Neural-network predictions for materials that may not exist (not calculations).

Within ML-hybrid DFT (HSE06), Sn15H11ClN2O3 (P-1) is found to have a predicted E_gap of 1.06 eV.

Ni7Be4Pb (P4mm) was studied in ML-hybrid DFT (HSE06), where its predicted E_gap equals 0.00 eV.

Within ML-DD-r²SCANH, BeP₂ (beryllium phosphide) (I4₁/a, tetragonal) is found to have a predicted E_gap of 1.78 eV.

Sc₃Se₃S (P1, triclinic) was studied in ML-hybrid DFT (HSE06), where its predicted E_gap equals 0.00 eV.

TlYNbO2 (P1) was studied in ML-hybrid DFT (HSE06), where its predicted E_gap equals 0.00 eV.

BiAuIn4Se8 (R3m) was studied in ML-hybrid DFT (HSE06), where its predicted E_gap equals 0.00 eV.

Ir₄Sb₉Ga₃ (R3, rhombohedral) was studied in ML-G0W0 with spin-orbit coupling, where its predicted E_gap equals 0.60 eV.

NaSr₄Ru₃O₁₂ (sodium strontium ruthenium oxide) (P2₁/c, monoclinic) was studied in ML-hybrid DFT (HSE06), where its predicted E_gap equals 2.13 eV.

Mn4O11 (Pmc21) was studied in ML-hybrid DFT (HSE06), where its predicted E_gap equals 1.66 eV.

Within ML-hybrid DFT (HSE06), NdDyTe₂ (neodymium dysprosium telluride) (R-3m, rhombohedral) (remark: 4f levels left out) is found to have a predicted E_gap of 0.00 eV.

Within ML-hybrid DFT (HSE06), BiFe7(PO4)8 (P1) is found to have a predicted E_gap of 3.80 eV.

SrSc2TiTl2S9 (C2/m) was studied in ML-QSGW, where its predicted E_gap equals 1.98 eV.

NaPtPS4 (I4/mcm) was studied in ML-HSE06+D3, where its predicted E_gap equals 2.50 eV.

Within ML-hybrid DFT (HSE06), Sb₄O₇ (P2₁/c, monoclinic) is found to have a predicted E_gap of 3.46 eV.

Within ML-hybrid DFT (HSE06), Ba2HfO2S2 (I4/mmm) is found to have a predicted E_gap of 3.46 eV.

Within ML-hybrid DFT (HSE06), SiB₄O₈ (Cc, monoclinic) is found to have a predicted E_gap of 9.23 eV.

GaMoF₅ (gallium molybdenum fluoride) (C2/c, monoclinic) was studied in ML-hybrid DFT (HSE06), where its predicted E_gap equals 3.30 eV.

La₂AsSb (Cmc2₁, orthorhombic) was studied in ML-hybrid DFT (HSE06), where its predicted E_gap equals 0.00 eV.

ThSe2Cl2 (C2/m) was studied in ML-hybrid DFT (HSE06), where its predicted E_gap equals 2.02 eV.

Cu₂InVSe₄ (copper indium vanadium selenide) (Ama2, orthorhombic) was studied in ML-hybrid DFT (HSE06), where its predicted E_gap equals 1.60 eV.

Rb3CdBr5 (I4/mcm) was studied in ML-HSEsol, where its predicted E_gap equals 4.16 eV.

Within ML-DD-RSH-CAM with spin-orbit coupling, LiBeAlSi3As6 (P21) is found to have a predicted E_gap of 1.74 eV.

Sc₂TeO₂ (Fdd2, orthorhombic) was studied in ML-hybrid DFT (HSE06), where its predicted E_gap equals 1.47 eV.

Within ML-DD-r²SCANH with spin-orbit coupling, ZnSi₂Ag₄Hg₇Se₆S₈ (P1, triclinic) is found to have a predicted E_gap of 1.27 eV.